Estimated by a model fitted to DFT

Compound	Symmetry	Case	Theory	Remark	Result
wurtzite GaN	-	nearest-neighbor pair of an extra, interstitial Mn atom and Sn at a Ga site	surrogate HSE06	shallow levels aren't counted	energy of the +1/0 transition above the valence band top 3.1 eV
α-quartz SiO2	P3221	Mg_Si-V_Si complex	estimated HSE06	shallow levels aren't counted	(-1/-2) level measured from the valence band maximum 3.7 eV
4H-SiC	P63mc	In atom occupying a C site beside F on the C site	ML-predicted HSE06	shallow levels aren't counted	+3/+2 level, VBM-referenced 0.23 eV
theta-Al2O3	C2/m	N on the O site paired with Nb substituting for Al	ML-HSE06	shallow levels aren't counted	thermodynamic charge transition level (0/-1) from the valence band 5.33 eV
baddeleyite-type HfO2	-	Ti on Hf's site next to interstitial Ni	ML-HSE06	-	binding energy of the pair in charge state +3 0.43 eV
monoclinic ZrO2	P21/c	one Al atom in place of a host Zr atom next to the Ba_Zr substitutional defect	ML-HSE06	shallow levels aren't counted	-1/-3 charge-state transition energy above the VBM 2.25 eV
cubic GaAs	-	K on Ga's site next to Zn on Ga's site	surrogate HSE06	-	binding energy (positive if they attract) (Fermi level at the valence band's top) 0.42 eV
AlN	-	interstitially diffusing Hf in the +2 charge state, wurtzite	ML-r2SCAN	-	hopping barrier for long-range diffusion 1.89 eV